Machine-learning estimates

monoclinic CuSc2Si2 [C2/m]
functional: ML-DFT-r2SCAN
bulk modulus: 114 GPa

Cs3KTe2O8 [P-42m]
functional: ML-DFT-r2SCAN
bulk modulus: 23 GPa

rhombohedral Sc4RhS8 [R-3m]
functional: ML-DFT-r2SCAN
bulk modulus: 63 GPa

Ca4CeN4 [C2/m]
functional: ML-DFT-r2SCAN
bulk modulus: 81 GPa

Ti5CrIn2 [P-1]
functional: ML-DFT-r2SCAN
bulk modulus: 102 GPa

orthorhombic GaCdON [Pca21]
functional: ML-r2SCAN+rVV10
bulk modulus: 149 GPa

orthorhombic GaZn2SrSi [Imm2]
functional: ML-DFT-r2SCAN
bulk modulus: 66 GPa

hexagonal Cu4ScBa [P6/mmm]
functional: ML-DFT-r2SCAN
bulk modulus: 63 GPa

triclinic Pt6MnTi6Ca3O29 [P-1]
functional: ML-r2SCAN+U
bulk modulus: 160 GPa

tetragonal LaO4 [I41/amd]
functional: ML-DFT-PBEsol
bulk modulus: 76 GPa

orthorhombic ThScTe6 [Amm2]
functional: ML-r2SCAN+rVV10
bulk modulus: 45 GPa

rhombohedral ThY2KAs2Te2 [R-3m]
functional: ML-r2SCAN+rVV10
bulk modulus: 55 GPa

orthorhombic GaPb2SbSe5 [Pnma]
functional: ML-DFT-r2SCAN
bulk modulus: 20 GPa

triclinic V17Ca13O48 [P-1]
functional: ML-r2SCAN+U
bulk modulus: 178 GPa

tetragonal BeZnBPN4 [I-4]
functional: ML-DFT-r2SCAN
bulk modulus: 258 GPa

hexagonal Zr4AlN2S [P-6m2]
functional: ML-DFT-r2SCAN
bulk modulus: 161 GPa

triclinic Ru2Sc3Ge3 [P-1]
functional: ML-DFT-r2SCAN
bulk modulus: 125 GPa

hexagonal VTaLaGe2 [P63mc]
functional: ML-DFT-r2SCAN
bulk modulus: 114 GPa

orthorhombic CuCoScCaGe2N2 [Pmm2]
functional: ML-DFT-r2SCAN
bulk modulus: 121 GPa

tetragonal Ag3ScLa4 [I4/mmm]
functional: ML-DFT-r2SCAN
bulk modulus: 47 GPa

monoclinic Ge8Bi4Pd22Rh [C2/m]
functional: ML-r2SCAN+rVV10
bulk modulus: 134 GPa

InRhO3 [Pnma]
functional: ML-DFT-r2SCAN
bulk modulus: 219 GPa

Rb2CdSnBr6 [P21]
functional: ML-r2SCAN+rVV10
bulk modulus: 20 GPa

tetragonal Mo2YN3 [I-4m2]
functional: ML-DFT-r2SCAN
bulk modulus: 245 GPa